Task: estimate the ML-r²SCAN+rVV10 result for Nb₂SiSe₄ [No. 14].
Answer: hole DOS effective mass 1.5 m₀

Q: What does ML-r²SCAN+rVV10 give for SbI₃(0001) [R-3] covered by TeO₂(110) [P4₁2₁2]?
A: The interface dipole barrier is 0.1 eV.